Values estimated by a neural network (not first-principles results)

MgSrTa4S12 (space group Cmmm), (010) surface by ML-r2SCAN meta-GGA → valence band maximum below the vacuum level 5.94 eV
Mg3(AsO4)2 (space group Cmce), (130) surface by ML-r2SCAN+U → valence band maximum below the vacuum level 7.49 eV
KCuSc2S4 (space group Cmcm), (023) surface by ML-r2SCAN+rVV10 → valence band maximum below the vacuum level 4.43 eV
calcium mercury cadmium selenide (Ca2HgCd2Se5) (space group I-4m2, tetragonal), (0 0 1) slab by ML-r2SCAN+rVV10 → valence band maximum below the vacuum level 6.18 eV
B10 Ba4 Cl1 F2 Na1 O18 (space group P21/c, monoclinic), (1 0 -2) slab by ML-r2SCAN meta-GGA → valence band maximum below the vacuum level 5.69 eV
C3H3IO2 (space group Cmce), (110) surface by ML-r2SCAN meta-GGA → valence band maximum below the vacuum level 6.04 eV
F18 Ga3 Li3 Rb4 Tl2 (space group Immm, orthorhombic), (1 0 0) slab by ML-r2SCAN meta-GGA → valence band maximum below the vacuum level 6.80 eV
potassium magnesium beryllium selenide (K2MgBe2Se4) (space group Cmmm, orthorhombic), (0 6 1) slab by ML-r2SCAN meta-GGA → valence band maximum below the vacuum level 4.80 eV
ordered Sn0.25Ge0.25Si0.5 (space group I212121, orthorhombic), (0 1 0) slab by ML-r2SCAN meta-GGA → valence band maximum below the vacuum level 4.93 eV
Ca1 Mn1 O8 P2 Sr1 (space group P-1, triclinic), (0 1 -1) slab by ML-r2SCAN+U → valence band maximum below the vacuum level 5.92 eV
FeNbO4 (space group C2/m), (001) surface by ML-r2SCAN+U → valence band maximum below the vacuum level 6.76 eV
gadolinium titanium tantalate (space group Pna21, orthorhombic), (1 1 2) slab by ML-r2SCAN meta-GGA → valence band maximum below the vacuum level 6.81 eV